Estimated by a model fitted to DFT

Task: estimate the estimated r2SCAN+rVV10 result for B2 HoHg(110) deposited on tetragonal InGaSb2(100) [zincblende (110)] (remark: this method failed a lab check: work of separation).
Answer: interface separation energy 1.63 J m⁻²

Q: What does estimated r2SCAN+rVV10 give for B1 KF(100) deposited on rhombohedral GeSb2Te4(0001)?
A: The interface separation energy is 0.22 J m⁻².

Q: What does estimated r2SCAN+rVV10 give for Cmcm Gd3NbO7(010) on R-3m RbLaO2(10-14)?
A: The interface separation energy is 1.16 J m⁻².

Task: estimate the estimated r2SCAN+rVV10 result for Pm-3m RuAl(110) on P6/mmm MgB2(0001).
Answer: interface separation energy 5.11 J m⁻²

Task: estimate the estimated r2SCAN+rVV10 result for Pmc21 InGaN2(100) [wurtzite (11-20)] on Fddd Ag2SeO4(001).
Answer: interface separation energy 1.13 J m⁻²

Task: estimate the estimated r2SCAN+rVV10 result for cubic ZrRu(111) deposited on tetragonal CoSn2(110).
Answer: interface separation energy 3.54 J m⁻²

Task: estimate the estimated r2SCAN+rVV10 result for tetragonal Si3Ge(210) [diamond structure (310)] deposited on hexagonal SrAgP(10-10).
Answer: interface separation energy 1.28 J m⁻²

Q: What does estimated r2SCAN+rVV10 give for orthorhombic LiC(101) deposited on tetragonal InGaP2(100) [zincblende (110)]?
A: The interface separation energy is 0.56 J m⁻².

Q: What does estimated r2SCAN+rVV10 give for Li(110) bonded to N-terminated δ-MoN-structured MoN(11−20) (remark: this method has passed no lab check, and failed one on pairs that react)?
A: The work of interfacial separation per unit area is 2.29 J m⁻².

Q: What does estimated r2SCAN+rVV10 give for trigonal Co2AlSi2(0001) deposited on InSe(0001) [P6_3/mmc] (remark: this method failed a lab check: work of separation)?
A: The interface separation energy is 0.33 J m⁻².

Task: estimate the estimated r2SCAN+rVV10 result for Fm-3m TiN(100) on P213 RuGe(100) (remark: this method failed a lab check: work of separation).
Answer: interface separation energy 2.13 J m⁻²

Task: estimate the estimated r2SCAN+rVV10 result for L12 Ni3Si(111) deposited on body-centered cubic Ta(111).
Answer: interface separation energy 4.97 J m⁻²